Values estimated by a neural network

When rhombohedral Hf₄Zr₃ScNi₃Rh (R3m) is calculated with ML-r2SCAN, the lowest plasma frequency is 2.14 eV.

When Au2MgPd2 (P4/mbm) is calculated with ML-r2SCAN, the lowest plasma frequency is 4.58 eV.

When Si2IrCu (Cmmm) is calculated with ML-r2SCAN, the lowest plasma frequency is 3.16 eV.

When hexagonal Co₂Ni₆Bi₁₂MoRu₃ (P6̄m2) is calculated with ML-r2SCAN, the lowest plasma frequency is 2.39 eV.

When hexagonal Hf₃PdRh₂Ga₃ (P6̄2m) is calculated with ML-r2SCAN, the lowest plasma frequency is 1.56 eV.

When AuPoO4 (P21/c) is calculated with ML-r2SCAN, the lowest plasma frequency is 1.10 eV.

We ran ML-r2SCAN on orthorhombic Sc₂Pd₃In₅ (Cmc2₁) and found that its lowest plasma frequency is 1.78 eV.

We ran ML-r2SCAN on orthorhombic YPtIn₄ (Cmcm) and found that its lowest plasma frequency is 3.16 eV.